Pt5In6 (Immm) by ML-DFT (r2SCAN) -> elastic modulus c33 193 GPa
Ba12LiIn2Si4B15 (Immm) by ML-DFT (r2SCAN) -> elastic modulus c33 80 GPa